CsKAg2S2 (space group P2_1/m, #11) by ML-r²SCAN+rVV10 shifted to the HSE06 gap -> birefringence at long wavelengths 0.202